Throughout this document, values are a machine-learned model's estimates of what the named functional would produce, not calculations or measurements. Some random noise has been added.

The ML-predicted HSE06 pair binding energy (energy of the isolated neutral defects minus that of the neutral pair) for Br at a site normally held by Ge directly beside an interstitial Hf atom in germanium is about 2.6 eV.
The interfacial segregation energy for the Sn (white tin)/Si(001) interface with an interstitial Ru atom (remark: an idealized interface), according to ML-predicted r2SCAN, is about -1.7 eV.
Q: What is the ML-predicted HSE06 pair binding strength (energy by which the neutral pair lies below its separate neutral constituents) for silicon with the Zr_i defect sitting right next to the F_Si substitutional defect? A: 2.69 eV.
Checked the ML-predicted HSE06 pair binding energy (neutral charge states, negative if unbound) for a defect pair in silicon with Br substituting for Si next to one Mo atom in an interstitial position and got about 1.53 eV.
The ML-predicted HSE06 value of the complex binding energy (sum of the two neutral formation energies minus that of the neutral pair) for silicon with a substitutional C atom sitting right next to the Li_i defect is 0.6 eV.
Q: What is the ML-predicted HSE06 pair binding energy (neutral charge states, negative if unbound) for the Mn interstitial and the Zr_i defect side by side in ZrSiO4 (I41/amd)? A: 0.0 eV.
[ML-predicted r2SCAN] The bulk-to-interface segregation energy for amorphous Lu0.8Ti0.2O1.6 on Si(001) with the Ge_Si substitutional defect at the interface (remark: an idealized interface; a learned potential made the glass) is -0.1 eV.
According to ML-predicted r2SCAN, the relaxed work of separation (impurity left on the energetically preferred surface) for Ca(001)/ScB2(10-11) (aluminium diboride structure) with Mn at a coverage of 2.00 ML between film and substrate (remark: not checked against measurements) equals about 2.30 J/m².
Based on ML-predicted r2SCAN, the relaxed separation work for an interface holding C at an areal density of 12.2 nm^-2 between Cd(0001) and lithium niobate-type LiNbO3(11-20) (remark: not checked against measurements) is estimated at 0.4 J/m2.
If ML-predicted HSE06 is used for the nearest-neighbour configuration of one Be atom in place of a host La atom and a vacancy on the O sublattice in hexagonal La2O3 (remark: all defects neutral), the resulting defect-pair binding energy is 4.3 eV.
The ML-predicted HSE06 value of the pair binding strength (energy by which the neutral pair lies below its separate neutral constituents) for the first-neighbour pair formed by the H interstitial and one Mn atom in place of a host Ge atom in germanium is 1.7 eV.
